# Learned estimates of DFT results for real and hypothetical materials (not simulated directly)

Calculations on a nitrogen dopant on a sulfur site in tetragonal SrS3 (space group P-42_1m, tetragonal) with ML-HSE06 (remark: further charges may be stable) yield a (+/0) defect level above the top of the valence band of 0.60 eV. Calculations on orthorhombic GeSe(001) deposited on rhombohedral Al4C3(0001) with ML-r²SCAN+rVV10 (remark: this method failed a lab check) yield a work of separation W_sep of 0.46 J m⁻².